Estimates, from a fitted model

Inset: Rb2SiI6; ML-estimated highest zone-centre phonon frequency = 318 cm^-1.
The tabulated ML-estimated highest phonon frequency of Fd-3m Pr2InSbO7 is 710 cm⁻¹.